Calculated results with some random noise added

compound; space group; system; theory; remark; result
3C-SiC; F-43m; nearest-neighbour configuration of a vacancy on the C sublattice and the B-on-Si substitution; approximate HSE06; -; reaction energy gain for B_Si(-1) + v_C(+2) → B_Si–v_C(+1) 2.46 eV
wurtzite GaN; -; first-neighbour pair formed by one Li atom in place of a host Ga atom and a single B atom replacing Ga; approximate HSE06; the host may rearrange around B_Ga–Li_Ga(+2); binding energy (positive if they attract) (B_Ga(+1) + Li_Ga(+1) → B_Ga–Li_Ga(+2)) 0.7 eV